At the ML-r2SCAN+D3 level, a-Ga₃₁Se₆₉ (remark: a learned potential made the glass) shows a ΔEf of -0.41 eV per atom.
According to ML-hybrid DFT (HSE06), Te on F's site in LiAuF4 in C2/c (remark: further charges may be stable) has an ε(0/1−) − Ev of 3.45 eV.
At the ML-DFT (r2SCAN) level, Ti₂Ag₄Te₆H₁₁O₁₂ in P3m1 shows an electronic dielectric constant of 5.40.
At the ML-r2SCAN with HSE06 band edges level, ScNiSi on Ga2AsP(001) (remark: this method failed a lab check) shows a Schottky barrier height for electrons of 0.86 eV.
At the ML-DFT (r2SCAN) level, TiB on AlN(000-1) shows an interfacial energy γ of 2.21 J/m².
At the ML-r2SCAN+rVV10 level, I4/mcm CuAl₂(110)/Pm3̄m BaNbO₃(110) (remark: this method failed a lab check) shows a work per unit area to separate the interface into two free surfaces of 1.59 J/m².
At the ML-DFT (r2SCAN) level, Rh2Pt6P3 in I41md shows a plasma frequency of 3.88 eV.
At the ML-r2SCAN+U level, Ni₃Nb₂O₈(TeO₃) in C2/m (for T = 300 K) shows a kL (no isotope scattering) of 5.8 W m⁻¹ K⁻¹.
At the ML-r2SCAN+rVV10 level, P3̄m1 CaMg₂As₂(0001)/P4̄m2 Si₃Ge(112) [diamond structure (110)] (remark: this method failed a lab check) shows a work per unit area to separate the interface into two free surfaces of 1.12 J/m².
According to ML-DFT (r2SCAN), amorphous La42Ga31Nb27 oxide (remark: a learned potential made the glass) has an ε(0) of 19.8.
At the ML-r2SCAN+rVV10 level, the H₁₃C₁₁S₅N₁₁ (221̄) surface in C2/c shows a surface energy per unit area of 0.21 J/m².
At the ML-DFT (r2SCAN) level, sulfur dissolved at low concentration in rhodium (Rh) shows a solution energy relative to the elemental solute of 1.07 eV.